Estimated by a model fitted to DFT

* rhombohedral LaAlO3, Li_La-Ta_Al complex: ML-estimated HSE06 binding energy with pair and constituents neutral 9.08 eV
* α-Ge, Ag on Ge's site next to Zn on Ge's site: surrogate HSE06 energy released by the reaction Ag_Ge(-1) + Zn_Ge(-2) → Ag_Ge–Zn_Ge(-3) 0.07 eV
* bulk 2H-WS2, mobile interstitial Pd [+1]: ML-HSE06 kinetic barrier to long-range diffusion 0.67 eV
* AlAs, Si_int(-2), zinc-blende: ML-r2SCAN diffusion barrier 1.03 eV
* polar orthorhombic HfO2, interstitial Co next to interstitial Cr: ML-HSE06 charge-conserving binding energy for Co_i(-1) + Cr_i(-2) → Co_i–Cr_i(-3) 0.55 eV
* α-Al2O3, extra Fe atom between lattice sites immediately neighbouring a vacancy left by a missing O atom: ML-estimated HSE06 binding energy (positive if they attract) (v_O(+2) + Fe_i(+2) → v_O–Fe_i(+4)) -0.91 eV
* bixbyite In2O3, first-neighbour pair formed by interstitial Cu and an interstitial Fe atom: estimated HSE06 binding energy (positive if they attract) (Cu_i(+2) + Fe_i(+3) → Cu_i–Fe_i(+5)) -1.52 eV
* h-BN [P63/mmc], nearest-neighbour pair of the N-on-B substitution and an extra Cl atom between lattice sites: surrogate HSE06 (remark: shallow levels aren't counted) (+1/0) level measured from the valence band maximum 2.81 eV
* β-Ga2O3, interstitial vanadium diffusion, 2+ charge state: ML-predicted r2SCAN migration barrier 0.89 eV
* wurtzite ZnO [P63mc], extra N atom between lattice sites in the first coordination shell of one Ta atom in place of a host Zn atom: surrogate HSE06 (remark: shallow levels aren't counted) +3/+2 level, VBM-referenced 0.13 eV
* cubic diamond (C), Cu atom at an interstitial site beside a Li atom occupying a C site: ML-HSE06 (remark: shallow levels aren't counted) ε(0/-1) referenced to the valence band edge 2.16 eV
* wurtzite GaN [P63mc], Ge on Ga's site next to interstitial Ga: estimated HSE06 binding energy of the neutral pair 0.37 eV
* 3C-SiC, nearest-neighbor pair of a Be_i interstitial and Pt at a Si site: estimated HSE06 (remark: shallow levels aren't counted) transition level for +2/+1 relative to the VBM 0.07 eV
* monoclinic ZrO2, single As atom replacing Zr with interstitial F as its nearest neighbour: ML-predicted HSE06 binding energy of the complex formed via As_Zr(+1) + F_i(+1) → As_Zr–F_i(+2) 0.14 eV
* zinc-blende GaAs [F-43m], complex of a C atom occupying a Ga site and Cu on the Ga site: ML-estimated HSE06 binding energy (positive if they attract) (Fermi level at the conduction band's bottom) 0.62 eV
* β-Si3N4, nearest-neighbour configuration of one Ge atom in place of a host Si atom and the Cr interstitial: estimated HSE06 energy lowering upon pairing, Ge_Si(0) + Cr_i(0) → Ge_Si–Cr_i(0) 0.48 eV